Machine-learning estimates for real and hypothetical materials:

Within ML-RPBE, the (10-12) surface of Ti4MgHf2N8 (P3m1) is found to have a ΔE_ads(CO) at the RPBE level of -1.0 eV.
Within an ML model of the study of adsorption in HSE06+D4 (starting from r²SCAN's structures), the (001) surface of Ni2CaGe2 (I4/mmm) is found to have an E_ads(O) from HSE06+D4 of -1.1 eV.